Machine-learning estimates for possibly hypothetical materials (not first-principles results)

Q: What does ML-r2SCAN with HSE06 band edges give for an Al dopant on a Si site in Sr3SiO in Pnma (remark: further charges may be stable)?
A: The transition level above valence band (0/-1) is 0.28 eV.

Q: What does ML-r²SCAN give for a dilute Ga solute in Au in Fm-3m?
A: The heat of solution from its element is -0.22 eV.

Q: What does ML-r2SCAN+D3 give for amorphous As25Si19Te41Se15 (remark: a learned potential made the glass)?
A: The formation energy is -0.01 eV/atom.

Q: What does ML-r2SCAN with HSE06 band edges give for Cu2As on ZnO(10-10) (remark: this method failed a lab check)?
A: The electron barrier is 0.17 eV.

Task: estimate the ML-r2SCAN+rVV10 result for amorphous Te-Sn-Se (24 at.% Sn and 8 at.% Se, balance Te) (remark: a learned potential made the glass).
Answer: formation energy -0.02 eV/atom

Task: estimate the ML-r²SCAN result for ZrAl2InW3O11 in P1.
Answer: shear modulus 66 GPa

Q: What does ML-r²SCAN give for Pd on amorphous HfO2 with 7 O/nm² between them (remark: a learned potential made the glass; this method failed a lab check)?
A: The effective work function is 6.24 eV.

Task: estimate the ML-r²SCAN result for the (Cu_Ti + Ti_Cu) defect complex in YTiCu2 in P6_3/mmc (charge: 0).
Answer: energy to exchange two nearby atoms 1.00 eV

Q: What does ML-r2SCAN with HSE06 band edges give for the ZnO(000-1)/BePd interface (remark: this method failed a lab check)?
A: The electron barrier is 0.31 eV.

Task: estimate the ML-r²SCAN result for the neutral H vacancy in FrKH4F6 in C2/c (H-rich).
Answer: defect formation energy 4.64 eV

Q: What does ML-GGA-PBEsol give for Ti7Bi4 in C2/m?
A: The phonon-limited resistivity at 300 K is 211 μΩ cm.

Q: What does ML-r²SCAN give for the (Mn_Mo + Mo_Mn) defect complex in Mn3Mo in Pm-3m (charge: 0)?
A: The energy to exchange two nearby atoms is 0.20 eV.

Q: What does ML-r²SCAN give for CuPdAsS2 in P2/c?
A: The shear modulus is 33.0 GPa.

Task: estimate the ML-r²SCAN result for an isolated Sn solute atom in Sr in Fm-3m.
Answer: heat of solution from its element -1.28 eV

Q: What does ML-r²SCAN give for the neutral Zr vacancy in Zr3B2 in Pnma (Zr-rich)?
A: The defect formation energy is 3.47 eV.

Task: estimate the ML-r²SCAN result for a (20-25)-oriented surface of Hf23N24 in R-3m.
Answer: surface energy 1.86 J/m2